Machine-learned estimates follow: all values approximate what the named method would give, and none is a calculation or measurement. Some random noise has been added.

Entry for one H atom adsorbed on the sheet and an adsorbed H atom side by side in 1L tungsten disulfide: ML-HSE complex binding energy (sum of the two neutral formation energies minus that of the neutral pair) = about 2.64 eV.
The ML-r²SCAN number for the interfacial segregation energy of a substitutional Be atom at an interface site in the Nb$_{3}$Au$_{2}$/germanium(100) stack (remark: an idealized interface) is -1.22 eV.
The short answer is that the ML-r2SCAN+rVV10 interfacial work of separation (both surfaces relaxed, impurity retained by the one that binds it more strongly) for cobalt(0001) on tantalum pentoxide (100) (B-type pentoxide structure) with Cl at a dose of 1.0e15 cm^-2 trapped beneath the film (remark: this method failed a lab check: a work of adhesion's change between two substrates) is 0.4 J/m2.
ML-HSE | the Al–Mg complex (Al_{i}–Mg_{In}) in bixbyite In2O3 | binding energy (positive if they attract) (between neutral defects) | 4.06 eV
If ML-HSE is used for Mn on Ge's site next to interstitial Au in zinc-blende SiGe (F-43m, an ordered alloy), the resulting binding energy of the complex (positive = bound) for neutral defects is 1.6 eV.
The association energy (neutral defects, positive means attraction) that ML-HSE assigns to interstitial nitrogen paired with interstitial oxygen in cubic GaAs is about 1.5 eV.
The binding energy (positive if they attract) (between neutral defects) that ML-HSE assigns to the Ca_Si–Zn_i center in zinc-blende Si0.5Ge0.5 (ordered mixed crystal) is 2.60 eV.
In this work, the relaxed work of separation (cost per unit area of detaching the film, with the impurity on the more favourable face) for the interface between platinum(001) and lithium tantalate (10-10) (lithium niobate structure) containing Si at 7.1 atoms per nm² (remark: this method failed a lab check: a work of adhesion's change between two substrates) at the ML-r2SCAN+rVV10 level is about 1.82 J/m2.
If you need the relaxed separation work (lower of the values for leaving the impurity on the film or on the substrate) for the copper(001)/Al-terminated vanadium aluminum carbide (0001) (211 MAX structure) junction incorporating 0.44 ML of Cr (remark: this method has passed no lab check, and failed one on pairs that react), ML-r2SCAN+rVV10 gives about 2.9 J/m2.
If ML-HSE is used for C on O's site next to Co on Si's site in ZrSiO4 (I41/amd), the resulting binding energy (positive if they attract) (between neutral defects) is 3.1 eV.
Estimated E_bind (neutral defects, positive means attraction) for B replacing Ge adjacent to F replacing Ge (BGe–FGe) in zinc-blende Si0.5Ge0.5 (F-43m, an ordered alloy) (ML-HSE): 0.8 eV.
For iron incorporated on the silicon sublattice paired with the nickel interstitial in zinc-blende SiGe (long-range-ordered alloy), the pairing energy (neutral defects, isolated defects minus complex) expected from ML-HSE is 1.7 eV.
The entry for one Nb atom in an interstitial position at the interface between dimolybdenum carbide (ζ-Fe2N type) and silicon(110) (remark: an idealized interface) records the ML-r²SCAN segregation energy (minimum dopant energy over interface sites minus its energy within the semiconductor) as -2.1 eV.
The binding energy of the complex (positive means attraction) for neutral pair from neutral constituents for La on Si's site next to N on Ge's site in zinc-blende SiGe (F-43m, an ordered alloy), according to ML-HSE, is 3.6 eV.
What does ML-r2SCAN+rVV10 give for the relaxed film-substrate work of separation of iridium(001)/alumina(100) (β-gallia structure) with S at an areal density of 10.7 nm^-2 between film and substrate (remark: this method failed a lab check: a work of adhesion's change between two substrates)? 0.66 J/m2.
According to ML-HSE, the pair binding energy (positive means attraction) for neutral defects for a complex of the F interstitial and the N interstitial in diamond-cubic germanium equals about 2.0 eV.
The ML-HSE prediction for the Eb (> 0 is attractive) for neutral defects of a vacancy of Ge next to Pt on Ge's site in diamond-cubic Ge (Fd-3m) is 1.6 eV.
For a system consisting of a tellurium-on-nitrogen substitution next to an antimony-on-gallium substitution in wurtzite GaN, the ML-HSE binding energy (positive if they attract) (between neutral defects) is -0.2 eV.
